A fitted model's guesses for real and hypothetical materials:

ML-DFT (r2SCAN) gives the (01-12) surface of Bi2O3 [R-3c] an ionization potential of 4.74 eV. ML-r2SCAN+rVV10 predicts that the (106) Cs$_2$LaUSe$_4$ surface [P2/m, no. 10] has an ionization potential of 2.44 eV. ML-r2SCAN+rVV10 predicts that the (10-1) SbB$_2$O$_3$F$_3$ surface [P2$_1$, no. 4] has an ionization potential of 7.87 eV. ML-DFT (r2SCAN) gives the (310) ordered Ge$_{0.625}$Si$_{0.375}$ surface [P-43m, no. 215] an ionization potential of 4.97 eV. ML-DFT (r2SCAN) predicts that the (010) NH$_4$CaF$_3$ surface [Pmc2$_1$, no. 26] has an ionization potential of 7.85 eV. ML-DFT (r2SCAN) predicts that the (-221) surface of Cu2Mg(PO4)2 [P1] has an ionization potential of 6.93 eV. ML-DFT (r2SCAN) predicts that the (111) surface of CsInF3 [Fm-3m] has an ionization potential of 4.98 eV. ML-DFT (r2SCAN) predicts that the (2-1-12) surface of BiW2Se4Br3 [P312] has an ionization potential of 5.38 eV. ML-r2SCAN+rVV10 gives the (110) ordered Si$_{0.25}$Sn$_{0.75}$O$_2$ surface [I-42d, no. 122] an ionization potential of 7.87 eV. ML-DFT (r2SCAN) gives the (21-31) barium indium tantalate surface [R32, no. 155] an ionization potential of 4.83 eV. ML-r2SCAN+rVV10 gives the (10-1) SrAl$_5$ZnSe$_2$O$_{13}$Cl$_5$ surface [P-1, no. 2] an ionization potential of 7.65 eV. ML-DFT (r2SCAN) gives the (100) Ba$_2$CaBi$_2$ surface [Pnma, no. 62] an ionization potential of 2.95 eV. ML-r2SCAN+rVV10 predicts that the (001) Mg$_2$NH surface [I4$_1$/amd, no. 141] has an ionization potential of 4.39 eV. ML-DFT (r2SCAN) gives the (31-42) Hf$_6$WO$_6$N$_6$ surface [R-3, no. 148] an ionization potential of 5.60 eV. ML-r2SCAN+rVV10 gives the (0001) RbIrSe$_2$ surface [P-3m1, no. 164] an ionization potential of 1.34 eV. ML-DFT (r2SCAN) gives the (105) dimagnesium titanate surface [Imma, no. 74] an ionization potential of 6.08 eV.